Estimates, from a fitted model

# ML-estimated band gap [eV]; ML-estimated coefficient of thermal conductivity [W/(cm K)]
Cd0.9Zn0.1GeP2 = 1.78 0.083
TlCuSe<sub>4</sub> = 1.01 0.0081
V<sub>2</sub>Bi<sub>3.76</sub>Gd<sub>0.24</sub>O<sub>11</sub> = 2.39 0.0130
Pb0.79Sr0.21S = 1.20 0.0095
Cu<sub>0.5</sub>Cd<sub>0.5</sub>SiO<sub>3</sub> = 3.23 0.0390
bromine chloride = 2.50 0.0124
NaYTe<sub>2</sub>O<sub>6</sub> = 3.88 0.0144
K<sub>5</sub>WO<sub>4</sub>N = 3.03 0.0118